Approximate values from a learned model for materials that may not exist.

[ML-r²SCAN] Ga3S4 (C2/m): E_form = -0.73 eV/atom
[ML-r²SCANh] Ra5Ta4O15 (Pm) (remark: without LO-TO splitting): highest Γ-point phonon frequency = 871 cm⁻¹
[ML-r²SCAN+rVV10] amorphous 49SrO-23SiO2-18GeO2-10HfO2 (mol%) (remark: a learned potential made the glass): Young's modulus E = 66 GPa
[ML-HSE06 + spin-orbit coupling] Al0.6875Ga0.3125As/Al0.875Ga0.125As0.125Sb0.875 on InAs(001) (remark: this method failed a lab check): valence band offset (first layer relative to the second layer) = -0.24 eV
[ML-r²SCAN] a-N58B25C8Mo9 (remark: a learned potential made the glass; the modulus is about 15% above a fully relaxed glass's): Young's modulus E = 123 GPa
[ML-r²SCAN] Na2Mn(HF2)F4 (Pnnm): electron band mass = 17.7 m0
[ML-r²SCAN with HSE06 band edges] Sc2O3 (C2/m), strontium replacing scandium, growth conditions most conducive to defect formation (remark: further charges may be stable): defect formation energy E^f for a mid-gap Fermi level = 1.22 eV
[ML-r²SCAN with HSE06 band edges] Ti2Ga3/SiGe(110) stack (remark: this method failed a lab check): electron injection barrier = 0.56 eV
[an ML model of a dielectric-dependent hybrid + spin-orbit coupling] NaTaO3/CaHfxTi1−xO3 (x = 0.25) on a (001) BaSnO3 substrate (remark: this method failed a lab check): valence band offset (first layer relative to the second layer) = 0.03 eV
[ML-r²SCAN] AgAu11In (C2/m): plasma energy = 7.00 eV
[ML-r²SCAN] Nd4SmN4(110) surface (C2/m): surface formation energy = 1.05 J m⁻²
[ML-RPBE] TaFe3(112) surface (I4/mmm): DFT-RPBE adsorption energy E_ads of N = -1.33 eV
[ML-r²SCAN with HSE06 band edges] ZnBe3Te4 (P-43m), oxygen replacing tellurium (remark: further charges may be stable): (0/1−) level relative to the valence band maximum = 1.90 eV
[ML-r²SCAN with hybrid band edges] amorphous La0.7Ti0.3O1.41N0.16 on GaN (remark: a learned potential made the glass; this method failed a lab check): conduction band offset (CBO, the insulator relative to the semiconductor) = 1.53 eV
[ML-r²SCAN] BeHgGe2As4 (I-4): mh = 0.274 m0
[ML-HSE06] chalcopyrite MgSnSb2(110) surface, from the bulk band edges: ionization potential (IP) = 5.04 eV
[ML-r²SCAN+D3] amorphous Sb21As11Te68 (remark: a learned potential made the glass): predicted electronic gap not counting tail states = 0.89 eV
[ML-r²SCAN+rVV10] W(110)/NbC(001) (rock salt structure) (remark: this method failed a lab check): interfacial cleavage energy = 3.98 J m⁻²
[ML-r²SCAN+rVV10] amorphous B61Mo15Ge13Na11 oxide (remark: a learned potential made the glass): volumetric mass density = 2.89 g/cm^3
[ML-r²SCAN] Ba4In2OsRuF12(100) surface (P-1): ionization potential (IP) = 3.65 eV
[ML-r²SCAN] amorphous 32.5La2O3-38.4ZrO2-29.1SrO (mol%) (remark: a learned potential made the glass): static dielectric constant ε0 = 22.3
[ML-r²SCAN with HSE06's shift] amorphous Ge28S28Te44 (remark: a learned potential made the glass; this method failed a lab check): predicted Tauc-plot optical bandgap = 0.83 eV
[ML-r²SCAN] copper containing dissolved germanium at 800 kelvin: Gibbs free energy of grain boundary segregation = -0.38 eV
[ML-r²SCAN] Ca2IrGa12 (I4/mmm): E_form = -0.38 eV/atom